Calculated results with some random noise added

ferroelectric orthorhombic HfO2, tantalum at a hafnium site beside magnesium on the hafnium site
functional: approximate HSE06
complex binding energy with E_F at mid-gap: 0.69 eV

wurtzite GaN, B on the Ga sublattice with Li substituting for Ga as its nearest neighbour
functional: approximate HSE06
complex binding energy, B_Ga(0) + Li_Ga(0) → B_Ga–Li_Ga(0): -0.07 eV

monoclinic ZrO2 (P21/c), first-neighbour pair formed by the C_O substitutional defect and a single Ga atom replacing Zr
functional: approximate HSE06
pair binding energy (C_O(+2) + Ga_Zr(-1) → C_O–Ga_Zr(+1)): 2.78 eV

α-Al2O3, Zr substituting for Al next to the C_O substitutional defect
functional: approximate HSE06
binding energy (positive if they attract) (C_O(+1) + Zr_Al(+1) → C_O–Zr_Al(+2)): 0.07 eV